ML-r2SCAN meta-GGA predicts that Pt5RuZn6 (Cmmm) has a visible light transmittance of a 10 nm film of 25.5 %. ML-r2SCAN meta-GGA gives monoclinic P2 Pt4 Y3 (#12) a visible light transmittance of a 10 nm film of 33.6 %. ML-r2SCAN meta-GGA gives tetragonal Mn1 Ni9 V2 (#123) a visible light transmittance of a 10 nm film of 9.4 %. ML-r2SCAN meta-GGA predicts that orthorhombic Pd1 Zn2 Zr1 (#63) has a visible light transmittance of a 10 nm film of 23.6 %.